Values estimated by a neural network for materials that may not exist:

With ML-DD-r2SCANH with spin-orbit coupling, we obtain for Bi2Hf31Ti11O88 in P1, #1 an estimated bandgap of 2.8 eV.
With ML-HSE06, we obtain for YbLu2CdGa4Po4 in Pmm2, #25 an estimated bandgap of 0.0 eV.
With ML-G0W0 with spin-orbit coupling, we obtain for La2YLuAt4C2 in P21 an estimated bandgap of 1.6 eV.
With ML-HSE06+D3, we obtain for AgBe2ScTe4 in I-42m, #121 an estimated bandgap of 2.0 eV.
Calculations on Ba6CeAs2Br3 in C2/m, #12 with ML-HSE06 yield an estimated bandgap of 0.0 eV.
With ML-HSE06, we obtain for BeAl2Te4 in P4_2/mbc, #135 an estimated bandgap of 2.0 eV.
With ML-HSE06, we obtain for V5Ga5Al2 in C2/m, #12 an estimated bandgap of 0.0 eV.
Calculations on CaLaMgTaO6 in P2_1, #4 with ML-HSE06 yield an estimated bandgap of 6.0 eV.